Predictions of a model fitted to DFT for real and hypothetical materials (not first-principles results):

## TlLaSe2 in Fd-3m, N on Se's site, in the growth that favours it most
ML-r2SCAN with HSE06 band edges results
remark: further charges may be stable
defect formation enthalpy with the Fermi energy at midgap: 1.8 eV

## tetragonal Ca2Ge7O16 in P-4b2, #117, substitutional Y impurity at the Ca site (YCa)
an ML model of the study of a defect (r2SCAN, against HSE06's band edges, with one trapped carrier's self-interaction removed) results
remark: further charges may be stable
energy of formation of the defect with the Fermi energy at the gap centre, in the growth limit that favours it: -0.7 eV

## tetragonal BeCdSn2As4 in I-4, #82, substitutional Al impurity at the Cd site (AlCd), defect formation energy minimized over growth conditions
ML-r2SCAN+rVV10 with HSE06 band edges results
remark: further charges may be stable
defect formation enthalpy with the Fermi energy at midgap: 0.1 eV

## trigonal CBTS in P3_121, #152, substitutional Sb impurity at the Sn site (SbSn), defect formation energy minimized over growth conditions
ML-r2SCAN with HSE06 band edges results
remark: further charges may be stable
defect formation enthalpy with the Fermi energy at midgap: 0.7 eV